Estimates for ideal, clean interfaces

Q: What does ML-estimated r²SCAN+rVV10 give for P63/mmc Ta3AlC2(0001) on I4/mmm Hf3Te2(001)?
A: The work of separation W_sep is 1.71 J/m².

Q: What does ML-estimated r²SCAN+rVV10 give for an Ir2Si(010)/HfO2(010) [Pbca] stack (remark: this method failed a lab check: work of separation)?
A: The work of separation W_sep is 1.87 J/m².

Task: estimate the ML-estimated r²SCAN+rVV10 result for a PdGa(100)/V2C(110) stack.
Answer: work of separation W_sep 3.82 J/m²

Q: What does ML-estimated r²SCAN+rVV10 give for a hexagonal La(0001)/Mo3Si(110) stack?
A: The work of separation W_sep is 3.28 J/m².

Q: What does ML-estimated r²SCAN+rVV10 give for a CuAl2(110)/Ta2Se(001) stack?
A: The work of separation W_sep is 0.67 J/m².

Q: What does ML-estimated r²SCAN+rVV10 give for Fm-3m PbF2(110) on Fd-3m MgSc2S4(110)?
A: The work of separation W_sep is 0.86 J/m².

Q: What does ML-estimated r²SCAN+rVV10 give for a HoTl(110)/Ca2Ga2O5(010) stack (remark: this method failed a lab check: work of separation)?
A: The work of separation W_sep is 2.53 J/m².

Task: estimate the ML-estimated r²SCAN+rVV10 result for Pmn21 Cu2CdSiSe4(010) on P-3m1 MgBr2(0001).
Answer: work of separation W_sep 0.2 J/m²

Task: estimate the ML-estimated r²SCAN+rVV10 result for an Ag(100)/Ni3B(010) stack.
Answer: work of separation W_sep 3 J/m²

Q: What does ML-estimated r²SCAN+rVV10 give for a Cr5B3(001)/Mo(110) stack?
A: The work of separation W_sep is 6.22 J/m².

Task: estimate the ML-estimated r²SCAN+rVV10 result for P-6m2 WC(10-10) on Fm-3m Xe(100) (remark: this method failed a lab check: work of separation).
Answer: work of separation W_sep 0.34 J/m²

Q: What does ML-estimated r²SCAN+rVV10 give for Sn(100) in contact with Y-terminated aluminium diboride-type YB2(11−21) (remark: this method has passed no lab check, and failed one on pairs that react)?
A: The work of separation W_sep is 1.86 J/m².

Q: What does ML-estimated r²SCAN+rVV10 give for I4/mmm Y2BiO2(101) on Fm-3m ScSe(100)?
A: The work of separation W_sep is 0.67 J/m².

Q: What does ML-estimated r²SCAN+rVV10 give for a PrHg(111)/RbBr(110) stack (remark: this method failed a lab check: work of separation)?
A: The work of separation W_sep is 0.47 J/m².

Q: What does ML-estimated r²SCAN+rVV10 give for Fd-3m ScNi2(100) on Pm-3m YPd3(111)?
A: The work of separation W_sep is 3.38 J/m².

Q: What does ML-estimated r²SCAN+rVV10 give for a Ta2B(001)/FeP2(101) stack (remark: this method failed a lab check: work of separation)?
A: The work of separation W_sep is 5.48 J/m².

Task: estimate the ML-estimated r²SCAN+rVV10 result for Cmcm Hf3AlN(010) on R-3c Ti2O3(0001).
Answer: work of separation W_sep 2.98 J/m²

Q: What does ML-estimated r²SCAN+rVV10 give for a hexagonal MoTe2(0001)/4H SiC(0001)B stack?
A: The work of separation W_sep is 0.63 J/m².

Q: What does ML-estimated r²SCAN+rVV10 give for a MnAl(001)/Ni3Se2(10-11) stack?
A: The work of separation W_sep is 2.38 J/m².

Task: estimate the ML-estimated r²SCAN+rVV10 result for Pb(001) in contact with sinoite-type Si2N2O(010) (remark: this method failed its lab check).
Answer: work of separation W_sep 0.8 J/m²

Q: What does ML-estimated r²SCAN+rVV10 give for Pmmn Cu3Al(100) on R-3m CsICl2(01-12) (remark: this method failed a lab check: work of separation)?
A: The work of separation W_sep is 0.87 J/m².

Q: What does ML-estimated r²SCAN+rVV10 give for a ZnF2(100)/SiC2N4(100) stack?
A: The work of separation W_sep is 1.28 J/m².

Task: estimate the ML-estimated r²SCAN+rVV10 result for a HfMo2(111)/Nb6C5(11-1) stack.
Answer: work of separation W_sep 4.32 J/m²

Task: estimate the ML-estimated r²SCAN+rVV10 result for a Cd(0001)/CoSn2(101) stack.
Answer: work of separation W_sep 0.99 J/m²